Calculated results with some random noise added

cubic GaAs, complex of a zinc atom occupying a gallium site and a vacant arsenic site
functional: approximate HSE06
remark: v_As can rearrange into a lower defect
binding energy for all-neutral constituents: 2.07 eV

θ-Al2O3, Mg on Al's site next to a vacancy of Al
functional: approximate HSE06
remark: Mg_Al–v_Al(-4) may not be converged; Mg_Al–v_Al can rearrange into a lower defect; v_Al(-3) may not be converged
charge-conserving binding energy for Mg_Al(-1) + v_Al(-3) → Mg_Al–v_Al(-4): -0.76 eV

HfZrO4 [Pc], complex of a Sc_Hf substitution and Sr at a Hf site, an ordered alloy
functional: approximate HSE06
remark: the host may rearrange around Sc_Hf–Sr_Hf(+2); the host may rearrange around Sc_Hf(+1); the host may rearrange around Sr_Hf(+2)
complex binding energy with E_F at the host's own trapped hole's level: 0.39 eV

hafnon (HfSiO4), P-on-Si substitution directly beside a single P atom replacing Si
functional: approximate HSE06
energy of the +2/0 transition above the valence band top: 5.61 eV

bixbyite Y2O3, N_O-V_O pair
functional: approximate HSE06
binding energy (attraction positive) for N_O(-1) + v_O(-1) → N_O–v_O(-2): -0.69 eV

beta-Ga2O3 [C2/m], one C atom in place of a host O atom paired with S substituting for O at nearest-neighbour distance
functional: approximate HSE06
remark: the host may rearrange around C_O(+2)
energy released by the reaction C_O(+2) + S_O(0) → C_O–S_O(+2): 0.84 eV

4H-SiC [P63mc], complex of substitutional Ti on the Si sublattice and a vacant C site
functional: approximate HSE06
thermodynamic +1/0 level above the valence band: 1.42 eV

monoclinic HfO2, S_O-H_i complex
functional: approximate HSE06
remark: S_O–H_i(+7) is lower with its parts further apart; S_O–H_i(+7) may not be converged; S_O–H_i(+5) may not be converged; a level of S_O–H_i may be missing
transition level above valence band (+7/+5): 1.28 eV

zinc-blende CdTe [F-43m], complex of the Te vacancy and the Ga_Cd substitutional defect at nearest-neighbour separation
functional: approximate HSE06
energy lowering upon pairing, Ga_Cd(+1) + v_Te(0) → Ga_Cd–v_Te(+1): 0.57 eV

wurtzite AlN, 1NN complex of Ti at a site normally held by Al with Ge substituting for Al
functional: approximate HSE06
association energy for Ge_Al(+1) + Ti_Al(+1) → Ge_Al–Ti_Al(+2): -0.94 eV

SrTiO3 [I4/mcm], interstitial Ge diffusion, tetragonal, charge +4
functional: approximate HSE06
hopping barrier for long-range diffusion (in all three dimensions): 0.95 eV

ZB InP, substitutional Be on the In sublattice next to P on the In site
functional: approximate HSE06
transition level above valence band (0/-1): 1.55 eV

α-Ge, As on Ge's site next to interstitial O
functional: approximate HSE06
fixed-charge binding energy (q = +1): -0.04 eV

rhombohedral LaAlO3 [R-3c], N on O's site next to a vacancy of O
functional: approximate HSE06
neutral complex dissociation energy: 2.26 eV

zinc-blende GaP, Co(i) in the +1 charge state, unpaired electrons: 2
functional: approximate r2SCAN
kinetic barrier to long-range diffusion (in all three dimensions): 0.33 eV

wurtzite GaN [P63mc], complex of a H atom at an interstitial site and a H interstitial
functional: approximate HSE06
complex binding energy for total charge 0: 1.96 eV

bulk 2H-MoS2, Se replacing a S atom next to a vacant Mo site
functional: approximate HSE06
transition level below conduction band (-1/-2): 0.28 eV

diamond cubic Si [Fd-3m], carbon in place of one silicon atom paired with tellurium substituting for silicon
functional: approximate HSE06
binding energy (positive if they attract) (C_Si(0) + Te_Si(0) → C_Si–Te_Si(0)): 1.42 eV

bixbyite In2O3, 1NN complex of N on the O sublattice with W at a site normally held by In
functional: approximate HSE06
(+4/+2) level measured from the valence band maximum: 0.23 eV

C [Fd-3m], bromine migration by the interstitial mechanism, diamond-cubic, charge +1
functional: approximate r2SCAN
migration enthalpy (in all three dimensions): 5.82 eV

β-Si3N4, Ti substituting for Si next to H at an interstitial site
functional: approximate HSE06
complex binding energy for total charge 0: 0.9 eV

wurtzite ZnO, Cl on O's site next to N on O's site
functional: approximate HSE06
energy lowering upon pairing, Cl_O(+1) + N_O(0) → Cl_O–N_O(+1): 0.17 eV

ordered zinc blende SiGe [#216], interstitial vanadium diffusion, net charge 0, unpaired electrons: 1
functional: approximate r²SCAN
remark: If the spin changes on the way, to 5 unpaired electrons, the barrier in r2SCAN could be as low as 0.89 eV; If the spin changes on the way, to 5 unpaired electrons, the barrier in HSE06 could be as low as 0.68 eV; If the spin changes on the way, to 3 unpaired electrons, the barrier in r2SCAN could be as low as 1.07 eV; If the spin changes on the way, to 3 unpaired electrons, the barrier in HSE06 could be as low as 0.86 eV
migration barrier (in all three dimensions): 1.65 eV

fluorite CaF2, complex of lanthanum in place of one calcium atom and oxygen on the fluorine site
functional: approximate HSE06
binding energy (positive if they attract) (between neutral defects): 5.82 eV